Estimates for ideal, clean interfaces

When P63/mmc Tb(10-10) on P2/c YTaO4(001) is calculated with surrogate r²SCAN+rVV10 (remark: this method failed a lab check: work of separation), the work of separation is 1.62 J/m².